Machine-learning estimates, not calculations

{"formula": "monoclinic ZrO₂", "sg": "P2₁/c, No. 14", "case": "Zn_Zr–Hf_Zr pair", "xc": "surrogate HSE06 hybrid DFT", "E_bind for Hf_Zr⁰ + Zn_Zr⁰ ⇌ (Hf_Zr-Zn_Zr)⁰ (positive = bound) [eV]": 0.07}